crystal, method, remark, ideal work of separation [J m⁻²]
R3̄m CdCN₂(011̄2)/Cmcm La₃TaO₇(100) stack, ML-r²SCAN+rVV10, this method failed a lab check, 1.0
Fm-3m Al(111) on Pbcn MgNb2O6(100), ML-r²SCAN+rVV10, this method failed a lab check, 1.0
R3̄m Sb₂Te₃(0001)/Pnma NiSi(111) stack, ML-r²SCAN+rVV10, this method failed a lab check, 1.2
Pmc21 AlGaN2(010) [wurtzite (10-10)] on I-42d CuInS2(103), ML-r²SCAN+rVV10, this method failed a lab check, 1.3